Surrogate-model predictions

Sb on Si's site next to interstitial Co in zinc-blende SiGe [F-43m] (an ordered alloy) was studied in ML-HSE06 (remark: shallow levels aren't counted), where its transition level below conduction band (+1/0) equals 0.19 eV.
Within estimated HSE06, Ga on Si's site next to Mg on Si's site in β-Si3N4 [P63/m] (remark: shallow levels aren't counted) is found to have a transition level below conduction band (0/-1) of 5.11 eV.
Within estimated HSE06, Te on Si's site next to interstitial vanadium (V, which isn't a vacancy) in diamond cubic Si [Fd-3m] is found to have a binding energy (positive if they attract) (Te_Si(0) + vanadium_i(0) → Te_Si–vanadium_i(0)) of 0.98 eV.
A defect pair of a vacant O site and Co in an interstitial position in c-In2O3 was studied in ML-HSE06, where its binding energy (positive if they attract) (v_O(+1) + Co_i(+1) → v_O–Co_i(+2)) equals -0.04 eV.
A defect pair of a Nb atom occupying an Y lattice site and a Ta atom occupying an Y lattice site in C-type O3Y2 was studied in surrogate HSE06, where its binding energy (positive if they attract) (Fermi level at mid-gap) equals -0.67 eV.
As on O's site next to Zr on Ga's site in β-Ga2O3 [C2/m] was studied in estimated HSE06 (remark: shallow levels aren't counted), where its transition level above valence band (+6/+4) equals 0.84 eV.
Within ML-predicted HSE06, a defect pair of a B atom occupying a C lattice site and a Pd atom occupying a C lattice site in 4H-CSi [P63mc] is found to have a binding energy (positive if they attract) (B_C(-1) + Pd_C(-1) → B_C–Pd_C(-2)) of -0.08 eV.
Bi_i migration in TeZn (triply positive) was studied in estimated r2SCAN, where its migration barrier equals 1.27 eV.
Within ML-estimated HSE06, Cd_i migration in hexagonal BN (doubly positive) is found to have a migration barrier of 0.34 eV.
Within surrogate HSE06, W on Hf's site next to interstitial Na in monoclinic HfO2 [P21/c] is found to have a binding energy (positive if they attract) (W_Hf(-1) + Na_i(-1) → W_Hf–Na_i(-2)) of 1.2 eV.
A defect pair of a Ge atom occupying a Zn lattice site and an In atom occupying a Zn lattice site in OZn was studied in ML-estimated HSE06, where its binding energy (positive if they attract) (Ge_Zn(+1) + In_Zn(+1) → Ge_Zn–In_Zn(+2)) equals -0.48 eV.
Within ML-estimated HSE06, a defect pair of a Hf atom occupying a Ga lattice site and a K atom occupying a Ga lattice site in GaInO4Zn [P2/m] (alloy in an ordered configuration) is found to have a binding energy (positive if they attract) (Hf_Ga(+1) + K_Ga(-2) → Hf_Ga–K_Ga(-1)) of 0.85 eV.
Within estimated HSE06, a defect pair of a Ca atom occupying a Zr lattice site and C in an interstitial position in baddeleyite (O2Zr) (remark: shallow levels aren't counted) is found to have a transition level above valence band (-1/-2) of 3.57 eV.
A defect pair of a Re atom occupying a Ga lattice site and a Si atom occupying a Ga lattice site in GaN was studied in surrogate HSE06, where its binding energy (positive if they attract) (Re_Ga(+3) + Si_Ga(+1) → Re_Ga–Si_Ga(+4)) equals -1.47 eV.
C on Ca's site next to Sr on Ca's site in CaF2 [Fm-3m] was studied in surrogate HSE06 (remark: shallow levels aren't counted), where its transition level above valence band (0/-2) equals 6.73 eV.
Within ML-predicted HSE06, a defect pair of a Fe atom occupying an Al lattice site and a Ge atom occupying an Al lattice site in sapphire (Al2O3) is found to have a binding energy (positive if they attract) (Fe_Al(-2) + Ge_Al(-2) → Fe_Al–Ge_Al(-4)) of -0.55 eV.
A defect pair of a Te atom occupying a N lattice site and Na in an interstitial position in sinoite (N2OSi2) was studied in estimated HSE06, where its binding energy (positive if they attract) (between neutral defects) equals 2.97 eV.
A defect pair of an Al atom occupying a Ga lattice site and Fe in an interstitial position in AsGa was studied in ML-predicted HSE06, where its binding energy (positive if they attract) (between neutral defects) equals 0.08 eV.
Pd_i migration in bulk 2H-Se2W (singly positive) was studied in ML-predicted r2SCAN, where its migration barrier equals 0.82 eV.
Within surrogate r2SCAN, As migration by the interstitial mechanism in YF3 [Pnma] (orthorhombic, charge +3) is found to have a migration barrier of 1.58 eV.
Within ML-predicted r2SCAN, Ca migration by the interstitial mechanism in GaP [F-43m] (zinc-blende, charge +2) is found to have a migration barrier of 1.45 eV.
Ba on Sn's site next to C on Sn's site in rutile SnO2 [P42/mnm] was studied in ML-estimated HSE06, where its binding energy (positive if they attract) (Ba_Sn(0) + C_Sn(+1) → Ba_Sn–C_Sn(+1)) equals 2.05 eV.
The I–vacancy pair moving on the O sublattice in wurtzite BeO (singly positive) was studied in ML-r2SCAN, where its migration barrier equals 5.15 eV.
Within estimated r2SCAN, Fe_i migration in Ge (triply positive) is found to have a migration barrier of 0.63 eV.